Formula  Space group  System  Theory  Remark  Result
Sr6Sn6O7F17  P1  -  ML-r2SCAN+U  -  effective hole mass 5.4 m_0
Pb3TiO8  P2/c  -  ML-r2SCAN+rVV10  -  B_0 152 GPa
SiGe (87.5% Ge)/Ni heterojunction, (001) orientation, at the in-plane lattice constant of AlAs0.5625P0.4375  -  -  ML-HSE06 + SOC  this method failed a lab check  electron barrier from the first layer into the second layer 0.01 eV
NiMoO4  P2/c  O vacancy (V_O) diffusion, ion charge: -2, path: the easiest  ML-r2SCAN+U on a learned potential's paths  -  migration barrier 1.13 eV